Estimated by a model fitted to DFT

With ML-HSE06, we obtain for the C_O-N_O pair in monoclinic Ga2O3 a pair binding energy at total charge +4 of 1.74 eV. With surrogate HSE06, we obtain for Ti at a site normally held by Hf as a nearest neighbour of Li occupying one Hf site in ferroelectric orthorhombic HfO2 a binding energy with the Fermi level at mid-gap of 0.38 eV. With ML-estimated HSE06, we obtain for Li on In's site next to interstitial Cu in ZB InP a binding energy with pair and constituents neutral of 2.02 eV. With ML-predicted HSE06, we obtain for the 1NN complex of Sn at a site normally held by In with the B_In substitutional defect in bixbyite In2O3 a binding energy at E_F = the host's own trapped hole's level of -0.45 eV. Calculations on Ta on the Mo sublattice and an extra Co atom between lattice sites side by side in 2H-MoS2 (P63/mmc) with ML-estimated HSE06 yield a binding energy (attraction positive) for Ta_Mo(-1) + Co_i(+1) → Ta_Mo–Co_i(0) of 0.51 eV. Calculations on one Lu atom in place of a host Zn atom adjacent to the Be_i defect in zinc-blende ZnS with ML-HSE06 yield an energy lowering upon pairing, Lu_Zn(+1) + Be_i(0) → Lu_Zn–Be_i(+1) of 0.58 eV. Calculations on substitutional Nb on the Cd site immediately neighbouring Sn on the Cd sublattice in zinc-blende CdTe with ML-estimated HSE06 yield a charge-neutral pair binding energy of 0.04 eV. Calculations on Hf in place of one Ge atom next to a Sb_Ge substitution in germanium with surrogate HSE06 yield a binding energy (positive if they attract) (Fermi level at the conduction band's bottom) of 0.13 eV. Calculations on Na at a site normally held by Sn paired with Fe at an interstitial site at nearest-neighbour distance in rutile SnO2 with estimated HSE06 yield a binding energy for all-neutral constituents of 6.29 eV. With surrogate HSE06, we obtain for phosphorus substituting for oxygen beside hafnium substituting for magnesium in MgO (Fm-3m) a binding energy with pair and constituents neutral of 4.04 eV. With ML-HSE06, we obtain for C in place of one Ga atom paired with Si substituting for N in hexagonal GaN a defect-pair binding energy for C_Ga(+1) + Si_N(-1) → C_Ga–Si_N(0) of 2.47 eV. Calculations on a vacancy of O next to interstitial Cu in alpha-Al2O3 (R-3c) with ML-HSE06 yield a binding energy (positive if they attract) (v_O(-2) + Cu_i(-1) → v_O–Cu_i(-3)) of 2.46 eV. Calculations on the C_As-Ga_As complex in zinc-blende GaAs with estimated HSE06 yield a stabilization energy of the pair in C_As(-1) + Ga_As(+1) → C_As–Ga_As(0) of 0.48 eV. Calculations on the Na_Ti-Nb_Ti pair in anatase TiO2 (I41/amd) with surrogate HSE06 yield a binding energy associated with Na_Ti(-3) + Nb_Ti(+1) → Na_Ti–Nb_Ti(-2) of 0.31 eV. With ML-estimated HSE06, we obtain for the W-on-Zr substitution and the In_Zr substitutional defect on neighbouring sites in monoclinic ZrO2 (P21/c) a binding energy (positive if they attract) (In_Zr(-1) + W_Zr(-1) → In_Zr–W_Zr(-2)) of -0.11 eV. Calculations on the Be_Si-Mg_Si complex in alpha-quartz SiO2 (P3221) with ML-predicted HSE06 yield a binding energy (attraction positive) for Be_Si(0) + Mg_Si(+1) → Be_Si–Mg_Si(+1) of 2.66 eV. With ML-estimated HSE06, we obtain for Se on O's site next to Sr on La's site in hexagonal La2O3 a binding energy (positive if they attract) (Se_O(+2) + Sr_La(-1) → Se_O–Sr_La(+1)) of 0.62 eV. With ML-HSE06, we obtain for a complex of one Al atom in place of a host Zn atom and the Ga_i defect at nearest-neighbour separation in crystalline InGaZnO4, with Ga and Zn ordered in rows a binding energy associated with Al_Zn(+1) + Ga_i(+3) → Al_Zn–Ga_i(+4) of -1.21 eV. Calculations on substitutional C on the Y site directly beside substitutional P on the O site in cubic Y2O3 with ML-predicted HSE06 yield a binding energy for all-neutral constituents of 4.59 eV. Calculations on the Re_C-S_C complex in diamond (C) with ML-predicted HSE06 yield a binding energy at E_F = the valence band's top of -3.92 eV. Calculations on Zn substituting for Al and one Zn atom in place of a host Al atom side by side in wurtzite AlN with ML-HSE06 yield a binding energy (positive if they attract) (Zn_Al(-1) + Zn_Al(0) → Zn_Al–Zn_Al(-1)) of 0.26 eV. With surrogate HSE06, we obtain for B in place of one Al atom next to a V_Al vacancy in zinc-blende AlAs (F-43m) a charge-conserving binding energy for B_Al(0) + v_Al(-2) → B_Al–v_Al(-2) of 0.13 eV. With surrogate HSE06, we obtain for one F atom in place of a host C atom directly beside F at a site normally held by C in 4H-SiC an energy lowering upon pairing, F_C(-1) + F_C(0) → F_C–F_C(-1) of 2.27 eV. With ML-predicted HSE06, we obtain for the O_N-Te_O complex in sinoite (Si2N2O) a binding energy of the -1 complex of 1.15 eV.